Surrogate-model predictions

compound & functional & remark & work of separation [J/m²] \\
\hline
AlGaAs$_{2}$(001) [zincblende (100)] with a Ni$_{3}$Se$_{2}$(11-20) overlayer & ML-predicted r²SCAN+rVV10 & this method failed a lab check: work of separation & 2.04 \\
ScNiBi(110) with a SrPd$_{2}$(110) overlayer & ML-predicted r²SCAN+rVV10 & this method failed a lab check: work of separation & 2.22 \\
P4/mmm MnPd(001) on I4/mcm Hf2Si(001) & ML-predicted r²SCAN+rVV10 & - & 3.67 \\
Y$_{3}$TaO$_{7}$(100) with an InGaAs$_{2}$(100) [zincblende (110)] overlayer & ML-predicted r²SCAN+rVV10 & - & 0.87 \\
CoAl(110) on a La$_{2}$O$_{3}$(0001) (A-type sesquioxide structure) substrate & ML-predicted r²SCAN+rVV10 & this method failed a lab check: a work of adhesion's change between two substrates & 1.05 \\
P6/mmm LaZn5(11-21) on Pnma Sr2Ge(100) & ML-predicted r²SCAN+rVV10 & this method failed a lab check: work of separation & 1.29 \\
Pm-3m CuAu3(100) on P63/m LaBr3(10-10) & ML-predicted r²SCAN+rVV10 & this method failed a lab check: work of separation & 0.49 \\
PtSi(011) with a RuAl(111) overlayer & ML-predicted r²SCAN+rVV10 & - & 4.82 \\
Ni(001) on a PtSi(111) (MnP structure) substrate & ML-predicted r²SCAN+rVV10 & this method has passed no lab check, and failed one on pairs that react & 3.75 \\
Ti$_{3}$O(10-11) with a Nb$_{3}$Sn(100) overlayer & ML-predicted r²SCAN+rVV10 & - & 4.01 \\
FePt(100) with a LiZn(111) overlayer & ML-predicted r²SCAN+rVV10 & - & 3.07 \\
YB$_{2}$(11-20) with a FeCo(110) overlayer & ML-predicted r²SCAN+rVV10 & - & 3.03 \\
Cu(111) with a TaIr$_{3}$(100) overlayer & ML-predicted r²SCAN+rVV10 & - & 4.32 \\
AuSn(0001) with a ThRh$_{3}$(111) overlayer & ML-predicted r²SCAN+rVV10 & - & 2.76 \\
Fm-3m Pd(111) on I4/m Nb5Te4(110) & ML-predicted r²SCAN+rVV10 & - & 2.49 \\
Ru(0001) with a Nb$_{4}$N$_{5}$(001) overlayer & ML-predicted r²SCAN+rVV10 & - & 2.93 \\
Fm-3m ThN(111) on Pm-3m TbHg(110) & ML-predicted r²SCAN+rVV10 & - & 2.47 \\
Ni(111) on TiSi2(111) (C49 structure) & ML-predicted r²SCAN+rVV10 & this method has passed no lab check, and failed one on pairs that react & 4.05 \\
P4/mbm V3B2(201) on Fm-3m AgBr(100) & ML-predicted r²SCAN+rVV10 & this method failed a lab check: work of separation & 1.75 \\
Co$_{2}$B(101) with a HfTe$_{2}$(0001) overlayer & ML-predicted r²SCAN+rVV10 & - & 1.02 \\
P6/mmm YCu5(10-10) on Fm-3m Li2Se(111) & ML-predicted r²SCAN+rVV10 & this method failed a lab check: work of separation & 0.78 \\
I4/mcm CoSn2(101) on Pm-3m TbZn(111) & ML-predicted r²SCAN+rVV10 & - & 2.43 \\
Bi$_{2}$Sn$_{2}$O$_{7}$(110) with a CdF$_{2}$(110) overlayer & ML-predicted r²SCAN+rVV10 & - & 0.91 \\
BaTe$_{2}$(101) with a FeNi(001) overlayer & ML-predicted r²SCAN+rVV10 & this method failed a lab check: work of separation & 1.75 \\
Fm-3m K2PtCl6(100) on Cmcm InI(010) & ML-predicted r²SCAN+rVV10 & - & 0.21 \\
TiS$_{2}$(0001) with a Ti$_{2}$AlN(0001) overlayer & ML-predicted r²SCAN+rVV10 & this method failed a lab check: work of separation & 3.44 \\
Nb(111) with a LaMg(110) overlayer & ML-predicted r²SCAN+rVV10 & - & 2.57 \\
Im-3m Mo(110) on P-4m2 InGaP2(100) [zincblende (110)] & ML-predicted r²SCAN+rVV10 & this method failed a lab check: work of separation & 2.96 \\
P63mc GaN(11-20) on R-3m Al4C3(0001) & ML-predicted r²SCAN+rVV10 & - & 1.41 \\
CuGaS$_{2}$(101) with a ThN(100) overlayer & ML-predicted r²SCAN+rVV10 & this method failed a lab check: work of separation & 1.92 \\
Im-3m Nb(111) on Fm-3m PaAs(100) & ML-predicted r²SCAN+rVV10 & - & 2.91 \\
Sr$_{3}$P$_{4}$(100) with a ZrH$_{2}$(101) overlayer & ML-predicted r²SCAN+rVV10 & this method failed a lab check: work of separation & 1.34 \\